Approximate values from a learned model for known or invented materials (not first-principles results)

We ran ML-r2SCAN meta-GGA on Ga4 Mg1 Sr1 (P6/mmm) and found that its ρ0λ product is 12 ×10⁻¹⁶ Ω m². When In2Fe2Ni13Ag2 (Cm) is calculated with ML-r2SCAN meta-GGA, the ρ0λ product is 12 ×10⁻¹⁶ Ω m². When Sn1 Ti1 Zr6 (P4/mmm) is calculated with ML-r2SCAN meta-GGA, the ρ0λ product is 18 ×10⁻¹⁶ Ω m². When BaCaSi3 (Cmcm) is calculated with ML-r2SCAN meta-GGA, the ρ0λ product is 26 ×10⁻¹⁶ Ω m². We ran ML-r2SCAN meta-GGA on Hf6RhSb2 (R-3) and found that its ρ0λ product is 19 ×10⁻¹⁶ Ω m². When Mg4 Mo3 V2 (P2/c) is calculated with ML-r2SCAN meta-GGA, the ρ0λ product is 22 ×10⁻¹⁶ Ω m². We ran ML-r2SCAN meta-GGA on Ga1 Ni4 P3 Sr2 (P6₃/mmc) and found that its ρ0λ product is 13 ×10⁻¹⁶ Ω m². When Ag1 Zn3 Zr5 (P6₃/mcm) is calculated with ML-r2SCAN meta-GGA, the ρ0λ product is 23 ×10⁻¹⁶ Ω m². When TiAl4Si6Bi2W13 (Cm) is calculated with ML-r2SCAN meta-GGA, the ρ0λ product is 26 ×10⁻¹⁶ Ω m². When Au6 Ga1 Sc3 (P2₁/m) is calculated with ML-r2SCAN meta-GGA, the ρ0λ product is 22 ×10⁻¹⁶ Ω m². When Cu7 Ge2 Y1 (P1̄) is calculated with ML-r2SCAN meta-GGA, the ρ0λ product is 15 ×10⁻¹⁶ Ω m². When Cr4 S1 Ta4 Te2 (P4̄m2) is calculated with ML-r2SCAN meta-GGA, the ρ0λ product is 33 ×10⁻¹⁶ Ω m². When Cu2 Ga1 Rh1 Ru2 (Fm3̄m) is calculated with ML-r2SCAN meta-GGA, the ρ0λ product is 9 ×10⁻¹⁶ Ω m². We ran ML-r2SCAN meta-GGA on In5 Ir2 La1 (Immm) and found that its ρ0λ product is 18 ×10⁻¹⁶ Ω m². When B2 YAl is calculated with ML-r2SCAN meta-GGA, the ρ0λ product is 24 ×10⁻¹⁶ Ω m². When Ba1 Co1 Rh1 Si2 (P6₃mc) is calculated with ML-r2SCAN meta-GGA, the ρ0λ product is 24 ×10⁻¹⁶ Ω m². When Au9Pt2Zn (P4/mmm) is calculated with ML-r2SCAN meta-GGA, the ρ0λ product is 11 ×10⁻¹⁶ Ω m². When Co4 Ge4 V1 Zr1 (P4/mbm) is calculated with ML-r2SCAN meta-GGA, the ρ0λ product is 31 ×10⁻¹⁶ Ω m². We ran ML-r2SCAN meta-GGA on Au2 Co18 Mg3 Nb1 (P2₁) and found that its ρ0λ product is 17 ×10⁻¹⁶ Ω m². When Ca12Mg4In4Co3Ni (I4) is calculated with ML-r2SCAN meta-GGA, the ρ0λ product is 40 ×10⁻¹⁶ Ω m². When Au4 Hf3 Ir4 (Immm) is calculated with ML-r2SCAN meta-GGA, the ρ0λ product is 20 ×10⁻¹⁶ Ω m². We ran ML-r2SCAN meta-GGA on C6 Ta5 Zr1 (C2/m) and found that its ρ0λ product is 9 ×10⁻¹⁶ Ω m². We ran ML-r2SCAN meta-GGA on Ca1 Pt10 Sr1 (Pmmm) and found that its ρ0λ product is 12 ×10⁻¹⁶ Ω m². When Cu1 In1 Rh2 Si1 (P4/mmm) is calculated with ML-r2SCAN meta-GGA, the ρ0λ product is 14 ×10⁻¹⁶ Ω m².